A fitted model's guesses for real and hypothetical materials (not simulated directly):

[ML-DFT-r2SCAN] ScNi4Au3 (I4/mmm, #139): volume-specific absorption cross-section σ_abs/V of a small sphere in H₂O (700–1350 nm) = 3.96 μm²/μm³
[ML-DFT-r2SCAN] VMn2Pd5 (I4/mmm, #139): √⟨v_F²⟩ = 3.57 ×10⁵ m/s
[ML-DFT-r2SCAN] Ta5Mn4Pd (P4/mmm): maximum plasma frequency = 3.83 eV
[ML-r2SCAN+U] BaSrCr2Sn2Bi2O12 (Cm): magnetic transition temperature from mean-field theory (MFT) = 30 K
[ML-DFT-r2SCAN] Cu5GaO4 (P1, #1): spin polarization ratio at the Fermi energy (absolute value) = 2.0 %
[ML-DFT-HSE06] ordered In0.5Al0.5N (I-42d, #122), aluminum self-interstitial (remark: further charges may be stable): (0/+) level's depth below the conduction band minimum = 0.00 eV
[ML-DFT-r2SCAN] RhNb5 (I4/mcm): imaginary part of the interband dielectric function at 2 eV = 32.0
[ML-DFT-r2SCAN] Mn8Fe4Pd3PtN4 (Pc, #7): reflectance at the dip minimum = 46.4 %
[ML-DFT-r2SCAN] HfPtZn (Pnma, #62): imaginary part of the interband dielectric function at 1.25 eV = 29.1
[ML-DFT-r2SCAN] Ti9FeNiGe8 (Fmmm), neutral Ni vacancy: M_tot(with vacancy) − M_tot(pristine) = 0.012 μ_B
[ML-r2SCAN+rVV10] CuGaGe2P4 (Pc, #7): estimated volume deformation potential of the minimum direct band gap = -1.30 eV
[ML-DFT-r2SCAN] NaNbS2 (P3m1, #156), T = 300 K: 100 × κC/(κP + κC) = 1.2